# Machine-learning estimates for real and hypothetical materials (not simulated directly)

- amorphous magnesium silicon oxynitride (Mg0.76Si0.24O0.841N0.266): ML-HSE06 (remark: a learned potential made the glass) estimated Eg (with band tails) 3.66 eV
- a-Te0.41As0.32Se0.16Ga0.11: ML-HSE06 (remark: a learned potential made the glass) estimated energy gap excluding band tails 1.51 eV
- amorphous As52Ta32Al16 oxynitride with 40% N: ML-r2SCAN (remark: a learned potential made the glass) estimated Eg (with band tails) 2.36 eV
- amorphous As59Ga16Te25: ML-HSE06 (remark: a learned potential made the glass) estimated energy gap excluding band tails 1.53 eV
- amorphous Al54Ag46 oxide: ML-r2SCAN (remark: a learned potential made the glass) estimated Eg (with band tails) 2.47 eV
- amorphous aluminum magnesium oxynitride (Al0.91Mg0.09O0.936N0.346): ML-HSE06 (remark: a learned potential made the glass) estimated Eg (with band tails) 3.89 eV
- a-Si0.34Ta0.33Al0.33O2: ML-r2SCAN (remark: a learned potential made the glass) estimated Eg (with band tails) 3.76 eV
- amorphous Sb oxynitride with 5% N: ML-r2SCAN (remark: a learned potential made the glass) estimated Eg (with band tails) 2.14 eV
- a-Te0.42As0.34Ga0.24: ML-HSE06 (remark: a learned potential made the glass) estimated energy gap excluding band tails 1.57 eV
- amorphous Si85Sc15 oxide: ML-HSE06 (remark: a learned potential made the glass) estimated Eg (with band tails) 5.90 eV
- amorphous Si-Y-Al-O (cation ratio Si:Y:Al = 44:36:20): ML-r2SCAN (remark: a learned potential made the glass) estimated Eg (with band tails) 4.62 eV
- a-Te0.5Se0.33Ga0.1Y0.07: ML-r²SCAN+D3 (remark: a learned potential made the glass) estimated energy gap excluding band tails 1.10 eV
- a-As0.5Se0.32Ge0.11S0.07: ML-r²SCAN+D3 (remark: a learned potential made the glass) estimated energy gap excluding band tails 1.53 eV
- amorphous As71La23Sc6 oxynitride with 35% N: ML-r2SCAN (remark: a learned potential made the glass) estimated Eg (with band tails) 2.63 eV
- amorphous As71Ti15Al14 oxynitride with 24% N: ML-HSE06 (remark: a learned potential made the glass) estimated Eg (with band tails) 3.07 eV
- a-Te0.5Ge0.16Sb0.13As0.12Se0.09: ML-r²SCAN+D3 (remark: a learned potential made the glass) estimated energy gap excluding band tails 1.06 eV